CuCa (Pnma) was studied in ML-r²SCAN, where its intraband plasma frequency equals 4.28 eV.